Formula & Functional & Remark & Young's modulus of elasticity [GPa] \\
\hline
amorphous Se0.64Ge0.21Te0.15 & ML-r2SCAN+rVV10 & a learned potential made the glass & 14.3 \\